Machine-learning estimates, not calculations

Compound	Space group	Case	Functional	Result
ceria (CeO2)	-	Al on Ce's site next to interstitial Mn	estimated HSE06	fixed-charge binding energy (q = +1) 1.74 eV
wurtzite GaN	-	K on Ga's site next to a vacancy of N	estimated HSE06	binding energy (positive if they attract) (K_Ga(-2) + v_N(+1) → K_Ga–v_N(-1)) 2.58 eV
quartz (SiO2)	P3221	tin replacing a silicon atom beside gallium substituting for silicon	estimated HSE06	binding energy for Ga_Si(-1) + Sn_Si(0) → Ga_Si–Sn_Si(-1) -0.05 eV
beta-Si3N4	P63/m	hafnium substituting for silicon next to zinc on the silicon site	ML-HSE06	binding energy of the pair in charge state 0 0.41 eV
rutile GeO2	-	substitutional K on the Ge site paired with substitutional As on the Ge site at nearest-neighbour distance	ML-predicted HSE06	binding energy when E_F lies at mid-gap 1.44 eV
wurtzite AlN	-	one Zr atom in place of a host Al atom immediately neighbouring the As_N substitutional defect	ML-HSE06	binding energy (attraction positive) for As_N(+2) + Zr_Al(+1) → As_N–Zr_Al(+3) -0.68 eV
m-ZrO2	-	F_O-P_Zr complex	estimated HSE06	fixed-charge binding energy for F_O(+1) + P_Zr(-1) → F_O–P_Zr(0) 0.52 eV
InGaZnO4	P2/m	Hf on In's site next to Li on Ga's site, an ordered alloy	estimated HSE06	Fermi-level-dependent binding energy at mid-gap 0.81 eV
bulk 2H-WSe2	-	C_Se-Ti_W pair	surrogate HSE06	binding energy of the complex formed via C_Se(0) + Ti_W(-1) → C_Se–Ti_W(-1) 0.19 eV
zircon-type HfSiO4	-	vacancy of Si next to a vacancy of Si	surrogate HSE06	binding energy (positive if they attract) (Fermi level at the conduction band's bottom) -2.92 eV
cuprite (copper(I) oxide)	-	vanadium interstitial neighboring tin incorporated on the copper sublattice	estimated DFT-HSE06	binding energy E$_b$ (energy cost of separating the pair) for (Sn$_{\mathrm{Cu}}$-vanadium$_{\mathrm{i}}$)$^{3+}$ formed from Sn$_{\mathrm{Cu}}^{+}$ + vanadium$_{\mathrm{i}}^{2+}$ -1.06 eV
rhombohedral LaAlO3	R-3c	Sr atom occupying a La site next to Y on the Al site	estimated HSE06	binding energy (positive if they attract) (between neutral defects) 0.32 eV
θ-Al2O3	-	C_O-In_Al complex	ML-HSE06	energy lowering upon pairing, C_O(-1) + In_Al(0) → C_O–In_Al(-1) 0.38 eV
monoclinic HfO2	-	complex of an interstitial Cu atom and P on the O sublattice at nearest-neighbour separation	ML-predicted HSE06	binding energy (positive if they attract) (between neutral defects) 3.82 eV
cubic Y2O3	-	Be_Y-Be_Y pair	surrogate HSE06	binding energy (positive if they attract) (Be_Y(0) + Be_Y(0) → Be_Y–Be_Y(0)) 1.32 eV
germanium	-	Be on Ge's site next to interstitial H	surrogate HSE06	binding energy (positive if they attract) (between neutral defects) 1.79 eV